Q: What does ML-r2SCAN+rVV10 on a learned potential's paths give for copper vacancy hopping in SrDyCuTe3 [Cmcm] (ion charge: 1, path: the easiest)?
A: The migration barrier is 1.24 eV.